Estimates, from a fitted model

Property summary for Ta0.2V0.8C: ML-estimated hardness, 24 GPa.